Surrogate-model predictions

We ran ML-DFT-HSE06 on a nitrogen interstitial adjacent to substitutional arsenic on the oxygen site (N_{i}–As_{O}) in hafnium orthosilicate (I41/amd) and found that its complex binding energy (> 0 is attractive) for E_F at the VBM is -2.24 eV. When substitutional yttrium on the hafnium site adjacent to substitutional tin on the hafnium site (Y_{Hf}–Sn_{Hf}) in ferroelectric orthorhombic hafnia is calculated with estimated DFT-HSE06, the complex binding energy (> 0 is attractive) for Fermi level at the host's own trapped hole's level is 0.16 eV. We ran ML-DFT-HSE06 on substitutional boron on the carbon site adjacent to substitutional gold on the silicon site (B_{C}–Au_{Si}) in 4H-silicon carbide (P63mc) and found that its complex binding energy (> 0 is attractive) for Au_{Si}⁰ + B_{C}⁻¹ → (Au_{Si}–B_{C})⁻¹ is 1.24 eV. We ran ML-DFT-HSE06 on F on O's site next to Na on Zr's site in monoclinic ZrO2 (P21/c) and found that its complex binding energy (> 0 is attractive) for F_{O}⁺¹ + Na_{Zr}⁻³ → (F_{O}–Na_{Zr})⁻² is 1.23 eV. When substitutional tantalum on the indium site adjacent to substitutional scandium on the indium site (Ta_{In}–Sc_{In}) in bixbyite indium(III) oxide is calculated with ML-predicted DFT-HSE06, the complex binding energy (> 0 is attractive) for Sc_{In}⁰ + Ta_{In}⁺² → (Sc_{In}–Ta_{In})⁺² is 0.15 eV. When a carbon interstitial adjacent to substitutional hafnium on the aluminum site (C_{i}–Hf_{Al}) in corundum (aluminum oxide) is calculated with ML-estimated DFT-HSE06, the complex binding energy (> 0 is attractive) for Hf_{Al}⁺¹ + C_{i}⁺² → (Hf_{Al}–C_{i})⁺³ is -0.42 eV. When C on O's site next to In on Ge's site in α-quartz GeO2 (P3121) is calculated with ML-estimated DFT-HSE06, the complex binding energy (> 0 is attractive) for C_{O}⁻¹ + In_{Ge}⁻¹ → (C_{O}–In_{Ge})⁻² is -0.71 eV. When Mo on Zn's site next to interstitial Li in wurtzite ZnO (P63mc) is calculated with ML-estimated DFT-HSE06, the complex binding energy (> 0 is attractive) for Mo_{Zn}⁺¹ + Li_{i}⁺¹ + e⁻ → (Mo_{Zn}–Li_{i})⁺¹ is -0.14 eV. When substitutional oxygen on the nitrogen site adjacent to substitutional oxygen on the nitrogen site (O_{N}–O_{N}) in wurtzite aluminum nitride is calculated with estimated DFT-HSE06, the complex binding energy (> 0 is attractive) for O_{N}⁺¹ + O_{N}⁺¹ → (O_{N}–O_{N})⁺² is -0.59 eV. When substitutional cadmium on the lanthanum site adjacent to substitutional calcium on the lanthanum site (Cd_{La}–Ca_{La}) in rhombohedral LAO is calculated with ML-DFT-HSE06, the complex binding energy (> 0 is attractive) for Ca_{La}⁻¹ + Cd_{La}⁺¹ → (Ca_{La}–Cd_{La})⁰ is 0.38 eV. We ran ML-estimated DFT-HSE06 on a copper interstitial adjacent to a copper interstitial (Cu_{i}–Cu_{i}) in α-quartz silicon dioxide (P3221) and found that its complex binding energy (> 0 is attractive) for E_F at midgap is -0.91 eV. We ran ML-estimated DFT-HSE06 on substitutional arsenic on the indium site adjacent to substitutional arsenic on the indium site (As_{In}–As_{In}) in cubic indium(III) phosphide (F-43m) and found that its complex binding energy (> 0 is attractive) for neutral defects is 0.36 eV. When substitutional zirconium on the gallium site adjacent to an arsenic-on-gallium antisite (Zr_{Ga}–As_{Ga}) in zinc-blende gallium(III) arsenide is calculated with ML-estimated DFT-HSE06, the complex binding energy (> 0 is attractive) for As_{Ga}⁺² + Zr_{Ga}⁺¹ → (As_{Ga}–Zr_{Ga})⁺³ is -0.53 eV. We ran ML-predicted DFT-HSE06 on a gallium monovacancy adjacent to substitutional calcium on the indium site (V_{Ga}–Ca_{In}) in IGZO (P2/m) (chemically ordered alloy) and found that its complex binding energy (> 0 is attractive) for Ca_{In}⁻¹ + V_{Ga}⁻³ → (Ca_{In}–V_{Ga})⁻⁴ is -0.96 eV. When a silicon-on-nitrogen antisite adjacent to substitutional bromine on the nitrogen site (Si_{N}–Br_{N}) in beta-silicon nitride (P63/m) is calculated with ML-DFT-HSE06, the complex binding energy (> 0 is attractive) for Br_{N}⁰ + Si_{N}⁻¹ → (Br_{N}–Si_{N})⁻¹ is 0.62 eV. We ran ML-predicted DFT-HSE06 on Na on W's site next to Sr on W's site in 2H-WSe2 (P63/mmc) and found that its complex binding energy (> 0 is attractive) for E_F at the VBM is 2.22 eV. We ran surrogate DFT-HSE06 on substitutional zirconium on the indium site adjacent to substitutional carbon on the indium site (Zr_{In}–C_{In}) in CuAu-type In0.5Ga0.5As (chemically ordered alloy) and found that its complex binding energy (> 0 is attractive) for E_F at the VBM is -0.16 eV. When As on Ge's site next to Te on Ge's site in diamond-cubic Ge (Fd-3m) is calculated with estimated DFT-HSE06, the complex binding energy (> 0 is attractive) for As_{Ge}⁺¹ + Te_{Ge}⁺² → (As_{Ge}–Te_{Ge})⁺³ is -0.86 eV. When As on Se's site next to interstitial Cu in zinc-blende ZnSe (F-43m) is calculated with ML-predicted DFT-HSE06, the complex binding energy (> 0 is attractive) for neutral defects is 2.72 eV. We ran estimated DFT-HSE06 on substitutional fluorine on the sulfur site adjacent to substitutional chlorine on the sulfur site (F_{S}–Cl_{S}) in molybdenite (molybdenum disulphide) (P63/mmc) and found that its complex binding energy (> 0 is attractive) for Cl_{S}⁰ + F_{S}⁰ → (Cl_{S}–F_{S})⁰ is 0.49 eV. We ran surrogate DFT-HSE06 on substitutional lithium on the titanium site adjacent to substitutional barium on the titanium site (Li_{Ti}–Ba_{Ti}) in rutile (titania) and found that its complex binding energy (> 0 is attractive) for Ba_{Ti}⁰ + Li_{Ti}⁻³ → (Ba_{Ti}–Li_{Ti})⁻³ is 0.83 eV. When a chromium interstitial adjacent to substitutional silicon (Cr_{i}–Si_{C}) in diamond (carbon) is calculated with ML-estimated DFT-HSE06, the complex binding energy (> 0 is attractive) for Si_{C}⁰ + Cr_{i}⁰ → (Si_{C}–Cr_{i})⁰ is 0.79 eV. When Mo on Ga's site next to Ti on Ga's site in beta-Ga2O3 (C2/m) is calculated with ML-DFT-HSE06, the complex binding energy (> 0 is attractive) for Mo_{Ga}⁺² + Ti_{Ga}⁺¹ → (Mo_{Ga}–Ti_{Ga})⁺³ is -0.69 eV. When C on O's site next to Ni on Si's site in Si2N2O (Cmc21) is calculated with ML-DFT-HSE06, the complex binding energy (> 0 is attractive) for C_{O}⁰ + Ni_{Si}⁻¹ → (C_{O}–Ni_{Si})⁻¹ is 1.42 eV.